Surrogate-model predictions.

When Ba5YTe6 in C2/m is calculated with ML-r²SCAN+rVV10, the rms electron group velocity at EF is 5.39 ×10⁵ m/s.
When cubic ScTiCo4 in F-43m is calculated with ML-r2SCAN, the rms electron group velocity at EF is 2.76 ×10⁵ m/s.
We ran ML-r2SCAN on tetragonal MgBeSnAs3 in I4/m and found that its rms electron group velocity at EF is 5.91 ×10⁵ m/s.
We ran ML-r²SCAN+rVV10 on rock-salt DySb and found that its rms electron group velocity at EF is 7.67 ×10⁵ m/s.
We ran ML-r2SCAN on orthorhombic Nb3Pt in Cmmm and found that its rms electron group velocity at EF is 4.96 ×10⁵ m/s.
We ran ML-r2SCAN on MnBeRh4Ga2 in P63/mmc and found that its rms electron group velocity at EF is 4.55 ×10⁵ m/s.
When rhombohedral Ca4Zn3In in R-3m is calculated with ML-r2SCAN, the rms electron group velocity at EF is 7.17 ×10⁵ m/s.
When triclinic LaSc4AlIn2Ga4 in P1 is calculated with ML-r2SCAN, the rms electron group velocity at EF is 2.81 ×10⁵ m/s.
When Sr3LaGa8 in P3m1 is calculated with ML-r2SCAN, the rms electron group velocity at EF is 5.81 ×10⁵ m/s.
When orthorhombic Sr2Pd2GaAl in Ibam is calculated with ML-r2SCAN, the rms electron group velocity at EF is 5.49 ×10⁵ m/s.
When GaNi7Rh in Pc is calculated with ML-r2SCAN, the rms electron group velocity at EF is 2.68 ×10⁵ m/s.
When orthorhombic YZr2Zn2 in Cmcm is calculated with ML-r2SCAN, the rms electron group velocity at EF is 2.68 ×10⁵ m/s.
When tetragonal SrPdAgSi2 in I-4m2 is calculated with ML-r2SCAN, the rms electron group velocity at EF is 7.25 ×10⁵ m/s.
When tetragonal Ba2Ta7Cu in P-4m2 is calculated with ML-r2SCAN, the rms electron group velocity at EF is 3.03 ×10⁵ m/s.
We ran ML-r2SCAN on tetragonal Sr2ZnGa4Ge3 in P-4m2 and found that its rms electron group velocity at EF is 9.3 ×10⁵ m/s.
When monoclinic Ti8WSi2 in C2/m is calculated with ML-r2SCAN, the rms electron group velocity at EF is 1.59 ×10⁵ m/s.